At the ML-HSE06 level, an I dopant on an O site in Ge3O4 (P4_2/mbc) (remark: further charges may be stable) shows a (0/−) CTL above the VBM of 2.5 eV.
According to ML-r²SCAN with HSE06 band edges, a Ga dopant on a Ge site in Cu2CdGeS4 (Pmn2_1) (remark: further charges may be stable) has a (0/−) CTL above the VBM of 0.1 eV.
According to ML-r²SCAN with HSE06 band edges, antisite S on the H sublattice in C13H9ClN4OS (P-1) (remark: further charges may be stable) has a (0/−) CTL above the VBM of 2.4 eV.
According to ML-HSE06, antisite H on the Ca sublattice in CaH2P4O12 (P2_1/c) (remark: further charges may be stable) has a (0/−) CTL above the VBM of 2.7 eV.
At the ML-DD-RSH-CAM level, a Si dopant on a Zn site in RaZnOS (Cmcm) (remark: further charges may be stable) shows a (0/−) CTL above the VBM of 3.9 eV.
At the ML-DD-RSH-CAM level, a vacancy on the Se sublattice in AgAlSe2 (I-42d) (remark: further charges may be stable) shows a (0/−) CTL above the VBM of 2.4 eV.
At the ML-r²SCAN with HSE06 band edges level, a F dopant on an O site in LuAl2SnSbO9 (P-1) (remark: further charges may be stable) shows a (0/−) CTL above the VBM of 4.2 eV.
According to ML-r²SCAN with HSE06 band edges, a K dopant on a Ba site in orthorhombic BaGeO3 (remark: further charges may be stable) has a (0/−) CTL above the VBM of 1.5 eV.